Rough figures, taken from calculations and perturbed at random

m-zirconia, N–Ge defect pair (N_O–Ge_Zr) by approximate DFT-HSE06 → transition level above valence band (-1/-3) 4.19 eV
C (carbon) [Fd-3m], S–S defect pair (S_C–S_C) by approximate DFT-HSE06 → transition level above valence band (+1/0) 2.3 eV
HfSiO4 (hafnium silicate) [I4_1/amd], vacancy–La defect pair (V_O–La_Hf) by approximate DFT-HSE06 → transition level above valence band (+2/+1) 0.75 eV
AlN (aluminum nitride), Mg interstitial migration, +2 charge state by approximate DFT-r2SCAN → migration barrier (within the (0 0 1) plane) 1.34 eV
monoclinic hafnium oxide [P2_1/c], H–C defect pair (H_i–C_O) by approximate DFT-HSE06 (remark: C_O–H_i(+7) may not be converged; the host may rearrange around C_O(+6); C_O(+6) may not be converged) → binding energy (positive if they attract) (C_O(+6) + H_i(+1) → C_O–H_i(+7)) -2.54 eV
4H-silicon carbide, N–F defect pair (N_i–F_C) by approximate DFT-HSE06 (remark: F_C–N_i can rearrange into a lower defect; N_i can rearrange into a lower defect) → binding energy (positive if they attract) (between neutral defects) 3.16 eV
corundum (alumina), Zn–C defect pair (Zn_Al–C_O) by approximate DFT-HSE06 (remark: C_O–Zn_Al(+5) may not be converged; C_O–Zn_Al(+3) has rearranged away from the named sites; the host may rearrange around C_O–Zn_Al(+5)) → transition level above valence band (+5/+3) 1.09 eV
bixbyite In2O3 [Ia-3], Hf on In's site next to interstitial O by approximate DFT-HSE06 → binding energy (positive if they attract) (Hf_In(+1) + O_i(0) → Hf_In–O_i(+1)) 0.28 eV
HfZrO4 [Pc], Ta on Hf's site next to interstitial O, an ordered alloy by approximate DFT-HSE06 → binding energy (positive if they attract) (Ta_Hf(+1) + O_i(0) → Ta_Hf–O_i(+1)) -0.26 eV
SiO2 [P3221], P migration by the interstitial mechanism, α-quartz, charge +1 by approximate DFT-HSE06 (remark: The lowest form's or the saddle's largest moves, in the smaller cell and then in HSE06, add up to over 0.8 Å, so HSE06's value is less sure) → migration barrier (along [0 0 1]) 0.67 eV
GaAs (gallium arsenide), Li–Zn defect pair (Li_i–Zn_Ga) by approximate DFT-HSE06 → binding energy (positive if they attract) (Fermi level at the valence band's top) 0.12 eV
monoclinic gallium oxide, Hf–C defect pair (Hf_Ga–C_O) by approximate DFT-HSE06 → transition level above valence band (+1/-1) 3.35 eV